Estimates, from a fitted model

Columns: ML-estimated shear sound velocity [km/s]; ML-estimated atomic volume [Å³]; ML-estimated coefficient of thermal conductivity [W/(m K)]; ML-estimated bulk modulus [GPa]; ML-estimated T_m [K]
Cu2.89Rb0.11SbSe4 is 1.95, 22.9, 2.24, 59, 893
NiN2 is 4.69, 8.34, 31.9, 208, 1238
Li0.98Rb0.02F is 4.15, 8.56, 8.6, 66, 1066
Ta2AlN is 3.06, 13.61, 25.4, 233, 2314
Mo2P3 is 4.18, 14.92, 17.1, 199, 1807
Cd0.16Mg1.84GeO4 is 4.03, 10.96, 4.65, 130, 1925
BaLi4Ge3 [R3m] is 2.51, 20.2, 1.66, 36.4, 1130
ZrMoRu is 2.78, 16.92, 30.0, 204, 2140
HfNiSb is 2.31, 17.40, 11.0, 131, 1785
Li12Hf3Ag2O13 is 3.25, 10.12, 1.83, 93, 1482
O4Si is 2.74, 14.60, 6.2, 16.1, 428
Rb0.78Cs0.22InTe2 is 1.36, 38.8, 0.65, 15.9, 1007
MgB1.88C0.12 is 7.0, 9.65, 60, 143, 1956
Ba0.92Ni4Sn10.1Sb1.9 [Im-3] is 2.28, 22.6, 17.5, 82, 1047
Mg2CO4 is 4.59, 9.64, 5.9, 110, 1602
SrH4SO6 [C2/c] is 2.33, 10.73, 1.09, 41.1, 734